Surrogate-model predictions

Within estimated HSE06, the Nb–F complex (Nb$_\text{Si}$–F$_\text{i}$) in low quartz (SiO$_2$) (remark: shallow levels aren't counted) is found to have a transition level above valence band (+1/0) of 0.6 eV. The Si–Cu complex (Si$_\text{C}$–Cu$_\text{i}$) in 4H-SiC was studied in ML-predicted HSE06, where its binding energy (positive if they attract) (Fermi level at mid-gap) equals 0.46 eV. Diffusion of Te-site Se via Te vacancies in zinc-blende ZnTe [F$\bar{4}$3m, No. 216] (q = 0) was studied in ML-r²SCAN, where its migration barrier equals 1.99 eV. Within surrogate HSE06, the Ba–Ga complex (Ba$_\text{Al}$–Ga$_\text{Al}$) in wurtzite AlN [P6$_3$mc, No. 186] is found to have a binding energy (positive if they attract) (Ba_Al(-1) + Ga_Al(0) → Ba_Al–Ga_Al(-1)) of 0.01 eV. Within ML-HSE06, sulfur at the nitrogen position complexed with zinc at the boron position in cubic BN [F4̄3m, #216] is found to have a binding energy (positive if they attract) (Fermi level at the conduction band's bottom) of 0.71 eV. Within surrogate HSE06, the C–Mg complex (C$_\text{O}$–Mg$_\text{Zn}$) in wurtzite ZnO is found to have a binding energy (positive if they attract) (C_O(+1) + Mg_Zn(0) → C_O–Mg_Zn(+1)) of 0.01 eV. The Si–Ti complex (Si$_\text{O}$–Ti$_\text{Ga}$) in monoclinic Ga$_2$O$_3$ was studied in surrogate HSE06, where its binding energy (positive if they attract) (Si_O(0) + Ti_Ga(+1) → Si_O–Ti_Ga(+1)) equals 0.17 eV. Within surrogate HSE06, the In–H complex (In$_\text{Ga}$–H$_\text{i}$) in 3C-GaP (remark: shallow levels aren't counted) is found to have a transition level above valence band (+1/-1) of 1.29 eV. Within ML-estimated r²SCAN, diffusion of Ni-site Cl via Ni vacancies in orthorhombic NiSi [Pnma, No. 62] is found to have a migration barrier of 2.24 eV. Within estimated HSE06, the Cu–F complex (Cu$_\text{Be}$–F$_\text{i}$) in wurtzite BeO [P6$_3$mc, No. 186] is found to have a binding energy (positive if they attract) (Fermi level at mid-gap) of 0.08 eV. Diffusion of interstitial Nb in fluorite-type CaF$_2$ [Fm$\bar{3}$m, No. 225] (q = +2) was studied in surrogate r²SCAN, where its migration barrier equals 2.36 eV. Within ML-estimated HSE06, the O–S complex (O$_\text{S}$–S$_\text{W}$) in tungstenite (WS$_2$) [P6$_3$/mmc, No. 194] (remark: shallow levels aren't counted) is found to have a transition level below conduction band (-1/-2) of 0.13 eV.